AuSc [Cmcm]
functional: ML-r2SCAN meta-GGA
shear modulus: 27.8 GPa

AlSr3C(210) slab [Pm-3m]
functional: ML-r2SCAN+rVV10
work function: 2.62 eV